A fitted model's guesses:

Q: What does ML-r2SCAN give for the V_Ho (q = 0) defect in Ho2C2Te (C2/m) (Ho-rich)?
A: The defect formation enthalpy ΔHf is 3.8 eV.

Task: estimate the ML-r2SCAN result for a neutral O vacancy in K2MoO4 (Fd-3m) (O-rich).
Answer: defect formation enthalpy ΔHf 5.1 eV

Q: What does ML-r2SCAN+rVV10 give for a neutral Mg vacancy in MgAs2Se4 (Pc) (Mg-rich)?
A: The defect formation enthalpy ΔHf is 4.4 eV.

Q: What does ML-r2SCAN give for the V_Ni (q = 0) defect in AlPt4Ni3 (I4/mmm) (Ni-rich)?
A: The defect formation enthalpy ΔHf is 1.0 eV.